Estimated by a model fitted to DFT

## corundum (Al2O3), Br replacing an O atom paired with interstitial Be
surrogate HSE06 results
remark: shallow levels aren't counted
position of the +3/+1 level above the VBM: 5.36 eV

## polar orthorhombic HfO2, Ti on the Hf sublattice and the S_O substitutional defect on neighbouring sites
ML-predicted HSE06 results
binding energy of the -2 complex: 0.65 eV

## 4H-SiC, As at a site normally held by Si next to the Sc_C substitutional defect
estimated HSE06 results
binding energy for E_F pinned at mid-gap: 1.23 eV